{"formula": "orthorhombic CsRbAsF5", "sg": "Cmcm, orthorhombic", "xc": "ML-r²SCAN", "r2SCAN band gap without spin-orbit coupling [eV]": 5.67}
{"formula": "monoclinic CaAgSbTe3", "sg": "P21/m, monoclinic", "case": "Te-site N (N_Te), in the growth that favours it most", "xc": "ML-r2SCAN+rVV10 with HSE06 band edges", "remark": "further charges may be stable", "defect formation energy at the valence band maximum (q = -1) [eV]": 3.08}
{"formula": "V3SBr6Cl", "sg": "Cm", "xc": "ML-r2SCAN+U+rVV10 shifted to the HSE06 gap", "Abbe number (νd)": 8.1}
{"formula": "La2HfO5", "sg": "C2/c", "case": "at 300 K", "xc": "ML-r²SCAN", "constant-volume heat capacity [MJ/(m³ K)]": 2.25}